- CaSiSr (Pnma, orthorhombic), at 300 K: ML-r2SCAN phonon thermal conductivity parallel to c 2.11 W/m·K
- Ag2BeS4Sn (I-4, tetragonal), at 300 K: ML-r2SCAN phonon thermal conductivity parallel to c 0.88 W/m·K
- Al2Ce4S14SeSi2 (I4/m, tetragonal), at 300 K: ML-r2SCAN phonon thermal conductivity parallel to c 2.24 W/m·K
- SrBeSe2 (I-42d), at 300 K: ML-r2SCAN phonon thermal conductivity parallel to c 1.82 W/m·K
- Bi2NiO4 (Cmcm, orthorhombic), at 300 K: ML-r2SCAN phonon thermal conductivity parallel to c 2.34 W/m·K
- AlGdO5Sr2 (P1, triclinic), at 300 K: ML-r2SCAN phonon thermal conductivity parallel to c 1.83 W/m·K
- La4N2Te3 (C2/m, monoclinic), at 300 K: ML-r2SCAN+rVV10 phonon thermal conductivity parallel to c 1.55 W/m·K
- NaGdTe2 (R-3m), at 300 K: ML-r2SCAN+rVV10 phonon thermal conductivity parallel to c 1.41 W/m·K
- Cu2NiO4 (C2/c, monoclinic), at 300 K: ML-r2SCAN phonon thermal conductivity parallel to c 8.0 W/m·K
- magnesium molybdate (Cmcm, orthorhombic), at 300 K: ML-r2SCAN phonon thermal conductivity parallel to c 6.9 W/m·K
- As2Ge3Ir (P1, triclinic), at 300 K: ML-r2SCAN phonon thermal conductivity parallel to c 11.0 W/m·K
- CdMg3Se5Zn (P-1, triclinic), at 300 K: ML-r2SCAN phonon thermal conductivity parallel to c 5.5 W/m·K
- Ca5S4Te (Immm, orthorhombic), at 300 K: ML-r2SCAN+rVV10 phonon thermal conductivity parallel to c 5.6 W/m·K
- Cs2MnP2O7 (Pnma), at 300 K: ML-r2SCAN+U phonon thermal conductivity parallel to c 0.61 W/m·K
- BiNaO2 (C2/c, monoclinic), at 300 K: ML-r2SCAN phonon thermal conductivity parallel to c 3.37 W/m·K
- TbIn2O4Br (P4/mmm), at 300 K: ML-r2SCAN phonon thermal conductivity parallel to c 1.77 W/m·K
- Cr2In2O19SiV4 (C2/c, monoclinic), at 300 K: ML-r2SCAN phonon thermal conductivity parallel to c 3.14 W/m·K
- BiNaO6Si2 (C2/c, monoclinic), at 300 K: ML-r2SCAN phonon thermal conductivity parallel to c 2.92 W/m·K
- SmMn(TeO3)2Cl (P-1), at 300 K: ML-r2SCAN+U phonon thermal conductivity parallel to c 1.59 W/m·K
- HfO4Zn2 (P4122, tetragonal), at 300 K: ML-r2SCAN phonon thermal conductivity parallel to c 5.0 W/m·K
- Ac7Mo7O30 (Cmmm), at 300 K: ML-r2SCAN+U phonon thermal conductivity parallel to c 2.19 W/m·K
- BeMgTe2 (I-42d, tetragonal), at 300 K: ML-r2SCAN phonon thermal conductivity parallel to c 15.5 W/m·K
- F8La2Sn (P4/mcc, tetragonal), at 300 K: ML-r2SCAN phonon thermal conductivity parallel to c 1.35 W/m·K
- B2HfK2O6 (I4/mmm, tetragonal), at 300 K: ML-r2SCAN phonon thermal conductivity parallel to c 1.76 W/m·K
- Mg7Cd3Ge6Te3Se8S14 (P1), at 300 K: ML-r2SCAN phonon thermal conductivity parallel to c 1.87 W/m·K
- Ag2In2SSe3 (C2, monoclinic), at 300 K: ML-r2SCAN+rVV10 phonon thermal conductivity parallel to c 0.47 W/m·K
- Sr2ScLaO5 (Cmc21), at 300 K: ML-r2SCAN phonon thermal conductivity parallel to c 1.79 W/m·K
- Zr5TiO12 (Pc), at 300 K: ML-r2SCAN phonon thermal conductivity parallel to c 3.33 W/m·K
- AlGaS5Sr2 (Cmc21, orthorhombic), at 300 K: ML-r2SCAN+rVV10 phonon thermal conductivity parallel to c 1.10 W/m·K
- Au2S5 (Pnma, orthorhombic), at 300 K: ML-r2SCAN phonon thermal conductivity parallel to c 2.14 W/m·K
- KBe2(BO3)F2 (P63), at 300 K: ML-r2SCAN phonon thermal conductivity parallel to c 1.30 W/m·K